Rough figures, taken from calculations and perturbed at random

At the approximate HSE level, N migration by the vacancy mechanism in Al2O3 in C2/m (θ-phase, on O's site, paired with a vacancy of O, charge +1) shows an Em along [0 1 0] of 2.52 eV. At the approximate r²SCAN level, Mo migration by the interstitial mechanism in SiC in P63mc (4H, charge 0) (remark: The lowest form's or the saddle's largest moves, in the smaller cell and then in HSE06, add up to over 0.8 Å, so HSE06's value is less sure; If the spin changes on the way, to 2 unpaired electrons, the barrier in r2SCAN could be as low as 3.34 eV) shows a migration energy for two-dimensional diffusion in the (0 0 1) plane of 3.8 eV. At the approximate r²SCAN level, interstitial Ru diffusion in wurtzite zinc monoxide (+2 charge state) (remark: At the highest saddle the closed shell isn't the lowest electronic state; If the spin changes on the way, to 4 unpaired electrons, the barrier in r2SCAN in the smaller cell could be as low as 1.13 eV; If the spin changes on the way, to 2 unpaired electrons, the barrier in r2SCAN could be as low as 1.01 eV; If the spin changes on the way, to 2 unpaired electrons, the barrier in HSE06 could be as low as 1.35 eV) shows a migration energy for two-dimensional diffusion in the (0 0 1) plane of 1.63 eV. At the approximate HSE level, interstitial Ta diffusion in β-gallium sesquioxide (+5 charge state) (remark: In r2SCAN a form with the displaced host atom further from the guest, or the host further rearranged, lies up to 0.3 eV below the lowest compact form; The r2SCAN search in 240 sites also met a path whose top is at only about 1.6 eV) shows an Em along [0 1 0] of 1.92 eV. According to approximate HSE, La migration by the interstitial mechanism in Sc2O3 in Ia-3 (bixbyite, charge +3) has a migration barrier for 3D percolation of 2.95 eV. According to approximate r²SCAN, vacancy-assisted diffusion of substitutional Be on Cd sites in zinc-blende cadmium(II) telluride (-2 charge state) (remark: The lowest form's or the saddle's largest moves, in the smaller cell and then in HSE06, add up to over 0.8 Å, so HSE06's value is less sure) has a migration barrier for 3D percolation of 1.68 eV. At the approximate r²SCAN level, Zn migration by the vacancy mechanism in MgO in Fm-3m (rock-salt, on Mg's site, paired with a vacancy of Mg, charge -2) (remark: 1 of the search's elastic bands or relaxations gave no result, which could hide a lower path) shows a migration barrier for 3D percolation of 1.78 eV. At the approximate HSE level, interstitial Sb diffusion in ordered ferroelectric hafnium zirconate (+5 charge state) (remark: The r2SCAN search in the smaller supercell gave a path whose top lies 0.3 eV above this path's highest saddle in that same cell; In r2SCAN the search met a form with two or more host atoms on other elements' sites, 2.4 eV under the path's top) shows a migration energy for two-dimensional diffusion in the (0 1 0) plane of 2.4 eV. According to approximate r²SCAN, vacancy-assisted diffusion of substitutional F on O sites in wurtzite beryllium monoxide (+3 charge state) (remark: The guest and the vacancy have formal charges of one sign, so they may repel, and be kept together only by the definition) has a migration energy for two-dimensional diffusion in the (0 0 1) plane of 2.32 eV. At the approximate HSE level, interstitial Sb diffusion in zinc-blende ZnS (-1 charge state) (remark: In r2SCAN a form with the displaced host atom further from the guest, or the host further rearranged, lies up to 0.2 eV below the lowest compact form) shows a migration barrier for 3D percolation of 0.14 eV.